# Output of a DFT surrogate for materials that may not exist

- MnNi₁₂Rh₂ (Pmm2), (100) face: ML-r2SCAN surface energy 2.2 J/m²
- CaSnO₃/NaSbO₃ heterojunction, (001) orientation, at the in-plane lattice constant of K₀.₅Ag₀.₅NbO₃: an ML model of a dielectric-dependent hybrid + SOC (remark: this method failed a lab check) electron barrier from the first layer into the second -1.9 eV
- La₅Ag₄Al (P4/mmm): ML-r2SCAN shear modulus 19 GPa
- CsKPd₆Se₆ (R3): ML-r2SCAN formation energy -0.6 eV per atom
- CuCo6Mg3 (Cmcm), (011) surface: ML-r2SCAN surface energy 1.6 J/m²
- Li5In10As (P4/mmm): ML-r2SCAN predicted band gap 0.0 eV
- Se₂₄Te₆₁Ti₁₅ glass: ML-r2SCAN with HSE06's shift (remark: a learned potential made the glass; this method failed a lab check) predicted Tauc gap 0.8 eV
- NiV (P4/mmm): ML-r2SCAN bulk modulus 215 GPa
- ScZr₂Nb₂Sn₂Si (Ima2): ML-r2SCAN predicted band gap 0.0 eV
- amorphous Sn16Se84: ML-r2SCAN+rVV10 (remark: a learned potential made the glass) density 4.5 g/cm³
- Sc₉Al₃N₂ (P-3m1), neutral Sc vacancy (V(Sc)), Sc-rich: ML-r2SCAN formation energy 1.4 eV
- Mg3Mo7O24 (Pc): ML-r2SCAN+U and HSE06 static dielectric constant 9
- In0.75Ga0.25As0.8125Sb0.1875/Zn0.5Cd0.5Te on ZnTe(001): ML-HSE06 + SOC (remark: this method failed a lab check) hole barrier from the first layer into the second 0.1 eV
- Rb₄SrCl₆ (R-3c): ML-r2SCAN+rVV10 hole mass 12 m_e
- Ac₂NiAs (Amm2): ML-r2SCAN+rVV10 formation energy -0.9 eV per atom
- LaHfSn₃SbO₁₀ (R-3): ML-r2SCAN shear modulus 32 GPa
- MgIr₃B₂ (P6/mmm), (10-11) face: ML-r2SCAN surface energy 2.2 J/m²
- Sr₂SeO (R-3m), (10-14) face: ML-r2SCAN+rVV10 surface energy 0.5 J/m²
- Co(0001) on Li3PO4(110) (lithiophosphate structure): ML-r2SCAN+rVV10 with HSE06 band edges electron barrier 4.7 eV
- Pm-3m SrTiO₃(110) covered by P6₃/mmc BN(0001): ML-r2SCAN+rVV10 with HSE06 band edges valence offset (film less substrate) 0.8 eV
- Ba₄BeO₅ (P2₁): ML-r2SCAN formation energy -2.8 eV per atom
- Fm-3m Rb2O(111) on Pnnm FeAs2(010): ML-r2SCAN+rVV10 with HSE06 band edges valence offset (film less substrate) 0.4 eV
- SiGe (Ge fraction 0.84375)/Si₀.₈₇₅Ge₀.₀₉₃₇₅Sn₀.₀₃₁₂₅ heterojunction, (001) orientation, at the in-plane lattice constant of Si₀.₅Ge₀.₅: ML-HSE06 + SOC (remark: this method failed a lab check) electron barrier from the first layer into the second -0.5 eV
- Lu₂I₅Cl (F222): ML-r2SCAN+rVV10 shear modulus 6 GPa